Learned estimates of DFT results (not first-principles results).

formula, symmetry, system, theory, remark, result
monoclinic Sc2SnTe4, #14, "(110) face, from the bulk band edges", ML-HSE06, -, CBM depth below vacuum 4.17 eV
monoclinic La4As2PS, #10, -, ML-r²SCAN+rVV10, -, vibrational free energy at 50 K 26.5 meV atom⁻¹
monoclinic CaSi2O5, #15, T/K = 300, ML-r²SCAN, -, wavenumber below which vibrational modes carry 90% of the heat current 338 cm-1
RaB2O4, Pbcn, "(001) surface, from the bulk band edges", ML-r²SCAN, -, CBM depth below vacuum 0.69 eV
orthorhombic KGe2Si5Sb, #44, -, ML-r²SCAN+rVV10, -, AU 1.01
triclinic Ba11Ta6S26, #1, -, ML-r²SCAN+rVV10 and r²SCAN, -, energy harvesting figure of merit in the optimum orientation 0.40 GPa
tetragonal Rb4Cu3F10, #139, -, ML-r²SCAN, -, volume per atom 14.9 Å^3/atom
Sn2Ni3CuIn2, P3m1, -, ML-r²SCAN, -, energy of the lowest plasmon mode 13.6 eV
orthorhombic ScHf2NiAg2Al3, #38, -, ML-r²SCAN, -, bare conduction-electron plasma energy Ep 3.13 eV
rhombohedral CaMg2Be3Mo6O18, #146, -, ML-r²SCAN+U, -, "volume dependence of the magnetic moment, ∂ln m/∂ln V 0.35"
orthorhombic LiTl7Os4I24, #26, -, ML-r²SCAN+rVV10, -, ΔE to next CB (same spin) 0.02 eV
orthorhombic Ca2BiVO6, #36, Mo_V defect, ML-HSE06, further charges may be stable, (0/+) level's depth below the conduction band minimum 1.37 eV
orthorhombic Zn2HgSe23S4, #36, -, ML-r²SCAN, -, absolute hydrostatic piezoelectric constant dh 6.10 pC/N
orthorhombic Zr3Ir3CuInSn2, #44, -, ML-r²SCAN, -, tensile modulus 167 GPa
CaAuZn2In, Imm2, -, ML-r²SCAN, -, elastic constant C11 87 GPa
monoclinic Sn9H14ClN, #4, -, ML-r²SCAN+rVV10 shifted to the HSE06 gap, -, coefficient of direct absorption for 589 nm light 0.1 per μm
trigonal NiHfTe2, #156, -, ML-r²SCAN, -, tensile modulus 54 GPa
monoclinic Tl8Ru8O27, #5, -, ML-r²SCAN+U, -, predicted energy gap including spin-orbit interaction 0.05 eV
orthorhombic TiRhAs, #62, -, ML-r²SCAN, -, ρ0 × λ 128 ×10⁻¹⁶ Ω m²
orthorhombic Fe2Pd6Cu, #69, neutral V_Fe defect, ML-r²SCAN, -, vacancy-induced Δμ_tot -3.524 Bohr magnetons
tetragonal Ta2RuPt, #139, -, ML-r²SCAN, -, vibrational free energy at 100 K 19.7 meV atom⁻¹
LiTlSb4Te4S4, P2, -, ML-r²SCAN, -, shear-wave speed cs 1.44 km s⁻¹
tetragonal TaNb4Sb4, #87, -, ML-r²SCAN, -, reflectance at a wavelength of 633 nm 50.8 %
orthorhombic YBiO2S, #63, -, ML-HSE06, -, net magnetic moment μ 0.000 μB/atom